Surrogate-model predictions

| Compound | Theory | Remark | Ideal work of separation (W_sep) [J/m2] |
|---|---|---|---|
| La2O2Te(103) on top of TiO2(100) [P42/mnm] | ML-estimated r²SCAN+rVV10 | - | 1.1 |
| ScGe(111) on top of tetragonal BaTiO3(110) | ML-estimated r²SCAN+rVV10 | this method failed a lab check: work of separation | 1.41 |